Compound  Space group  Functional  Shear modulus [GPa]
HfZrNb4  F-43m  ML-PBEsol  18
monoclinic Mg3 S2 Te1  C2/m, no. 12  ML-r2SCAN+rVV10  37